Estimated by a model fitted to DFT

V₃Ge(100)/NaF(100) stack by estimated r²SCAN+rVV10 (remark: this method failed a lab check: work of separation) => interface separation energy 0.91 J m-2
CaI₂(0001)/BaO₂(001) stack by estimated r²SCAN+rVV10 => interface separation energy 0.24 J m-2
Nb₃Si₂(111)/BaGeO₃(001) stack by estimated r²SCAN+rVV10 (remark: this method failed a lab check: work of separation) => interface separation energy 1.57 J m-2
Cmcm TiSi2(010) on R-3m Pt2Te3(0001) by estimated r²SCAN+rVV10 => interface separation energy 1.58 J m-2
MoGe₂(001)/PtTe₂(0001) stack by estimated r²SCAN+rVV10 => interface separation energy 1.4 J m-2
Au(100)/FeCo(110) stack by estimated r²SCAN+rVV10 => interface separation energy 3.38 J m-2
ScPt₃(111)/TiO₂(100) (P4₂/mnm) stack by estimated r²SCAN+rVV10 (remark: this method failed a lab check: work of separation) => interface separation energy 1.08 J m-2
film of Sb(0001) on CaF₂(110) (fluorite structure) by estimated r²SCAN+rVV10 (remark: this method failed a lab check: a work of adhesion's change between two substrates) => work of interfacial separation per unit area 0.26 J m-2